Output of a DFT surrogate for real and hypothetical materials (not simulated directly)

ML-r²SCAN+rVV10 gives Ta(110) on LiTaO3(10−10) (lithium niobate structure) (remark: this method failed a lab check) a work of separation of 2.17 J/m².
ML-r2SCAN gives melt-quenched amorphous SbS (atomic ratio Sb:S = 41:59) (remark: a learned potential made the glass) a static dielectric constant of 19.8.
ML-HSE06 predicts that hexagonal Zn$_{4}$Ag$_{6}$F$_{15}$ (space group P6/mmm) has an estimated band gap of 0.00 eV.
ML-r2SCAN gives tetragonal KPaO$_{2}$Se (space group P4mm) a hole mass of 1.17 m_e.
ML-r2SCAN gives the (10-12) hexagonal Y$_{3}$Pt$_{8}$B$_{19}$ surface (space group P6$_{3}$/mmc) a surface energy of 1.80 J/m².
ML-HSE06 gives the (0 1 0) orthorhombic NaLiNdCuOSeS surface (space group Pmmn) (from the bulk band edges) (remark: 4f levels left out) an ionization energy of 3.65 eV.
ML-r2SCAN predicts that rhombohedral La$_{8}$NiIr$_{3}$Au$_{4}$ (space group R-3m) has a plasma frequency of 3.28 eV.
ML-r2SCAN gives Ca4RhIn (space group P-1) an estimated band gap of 0.00 eV.
ML-r2SCAN predicts that the Nb$_{3}$Be/a-ZrO$_{2}$ interface (remark: a learned potential made the glass) has a unrelaxed work of separation of 3.38 J/m².
ML-r²SCAN with HSE06's shift predicts that amorphous Si37La25Ti24Zr14 oxide (remark: a learned potential made the glass; this method failed a lab check) has an estimated Tauc gap of 4.57 eV.
an ML model of a dielectric-dependent hybrid + spin-orbit coupling predicts that KTaO3/La0.5Y0.5LuO3 on Ba0.5Pb0.5TiO3(001) (remark: this method failed a lab check) has an electron barrier from the first layer into the second of 3.32 eV.
ML-r²SCAN+rVV10 with HSE06 band edges gives N substituting for Se in monoclinic In$_{3}$AsSe$_{3}$ (space group Cm) (remark: further charges may be stable) a transition level above valence band (0/-1) of 0.24 eV.
ML-r²SCAN with HSE06's shift predicts that amorphous Sn71Hf20Zn9 oxide (remark: a learned potential made the glass; this method failed a lab check) has an estimated Tauc gap of 2.78 eV.
ML-r²SCAN with hybrid band edges predicts that the interface between a-Be$_{0.5}$B$_{0.5}$O$_{1.5}$N$_{0.17}$ and GaN (remark: a learned potential made the glass; this method failed a lab check) has an electron barrier of 3.63 eV.
ML-r2SCAN gives the (0 1 0) monoclinic Ca$_{6}$Si$_{2}$O surface (space group P2$_{1}$/c) (from the bulk band edges) an ionization energy of 2.23 eV.
ML-r2SCAN predicts that the (3 1 2) tetragonal Hf$_{3}$TiZn$_{2}$ surface (space group P4/mmm) has a surface energy of 1.99 J/m².
ML-r2SCAN predicts that monoclinic Ba$_{9}$Ra$_{6}$Si$_{8}$Ge$_{12}$O$_{30}$ (space group Cm) has an electronic permittivity by r2SCAN of 5.59.
ML-r2SCAN gives cubic Zr$_{11}$Be$_{7}$Al$_{7}$InGe$_{7}$ (space group Fm-3m) a formation energy of -0.57 eV per atom.
ML-r²SCAN+U gives rhombohedral PtGe(BS$_{3}$)$_{2}$ (space group R-3) (remark: without LO-TO splitting) a highest zone-center phonon of 826 cm⁻¹.
ML-r²SCAN+rVV10 with HSE06 band edges gives Mn on Ni's site in YScNi2Sb2 (space group Pm) (remark: further charges may be stable) a transition level above valence band (+1/0) of 0.16 eV.
ML-r²SCAN+rVV10 predicts that melt-quenched amorphous In–Mg–Ga–O (25.6 at.% In, 9.6 at.% Mg, 6.7 at.% Ga and 58.1 at.% O) (remark: a learned potential made the glass) has a density of 5.98 g/cm³.
ML-r2SCAN predicts that monoclinic KCd$_{5}$Ti$_{12}$O$_{30}$ (space group Cm) has an estimated band gap of 0.06 eV.
ML-r²SCAN+D3 predicts that melt-quenched amorphous GaGeTeSe (atomic ratio Ga:Ge:Te:Se = 9:34:23:34) (remark: a learned potential made the glass) has an estimated gap without tail states of 1.29 eV.
ML-r2SCAN gives Sn9C4N8 (space group Pna21) a bulk modulus of 29.8 GPa.
ML-r²SCAN+rVV10 predicts that the orthorhombic CdP$_{2}$ (100)/monoclinic Ta$_{2}$O$_{5}$ (100) interface (remark: this method failed a lab check) has a work of separation of 0.56 J/m².
ML-r²SCAN+rVV10 gives triclinic C$_{17}$H$_{11}$Cl$_{2}$Li$_{3}$O (space group P-1) a hole mass of 8.2 m_e.
ML-r²SCAN+rVV10 gives the (121) surface of TmScO3 (space group Pnma) a surface energy of 1.67 J/m².
ML-r2SCAN predicts that a MoNi$_{3}$ contact to α-Ga$_{2}$O$_{3}$ (0001) has an interface energy of 2.06 J/m².
ML-r²SCAN+rVV10 with HSE06 band edges gives P63/mmc Pt2B(0001) on Pnma Ba3GeO(010) (remark: this method failed a lab check) an electron barrier of 0.82 eV.
ML-HSE06 predicts that rhombohedral Rb$_{3}$B$_{6}$O$_{10}$Cl (space group R3m) has an estimated band gap of 7.02 eV.
ML-r²SCAN+rVV10 with HSE06 band edges gives monolayer MoSSe (Se side down) on Sn(101) (remark: this method failed a lab check) an electron barrier of 0.88 eV.
ML-r2SCAN gives orthorhombic Cu$_{2}$Cr$_{3}$TiS$_{8}$ (space group Imm2) an estimated band gap of 0.00 eV.